Estimates, from a fitted model

Importantly, the ML-estimated ionization energy of S0.8O0.2 is 6.5 electron-volts.

In BiAlS3 the ML-estimated ionization energy is 6.24 eV at room temperature.